Predictions of a model fitted to DFT for known or invented materials.

MgZr(BTe3)2 (R-3) (temperature: 300) was studied in ML-r2SCAN, where its mean lattice thermal conductivity with one isotope of each element at 300 K by the Boltzmann equation in r2SCAN equals 2.79 W/(m K).
triclinic NaH2As3O9 (#2) was studied in ML-r2SCAN, where its estimated band gap equals 3.86 eV.
the Mo(110)–GaN(11−20) (wurtzite type) interface was studied in ML-r²SCAN+rVV10 with HSE06 band edges, where its electron barrier equals 1.01 eV.
β-Ga2O3/β-Al1.25Ga0.75O3 on β-Al0.75Ga1.25O3(001) was studied in an ML model of a dielectric-dependent hybrid with spin–orbit coupling (remark: this method failed a lab check), where its hole barrier from the first layer into the second equals 0.20 eV.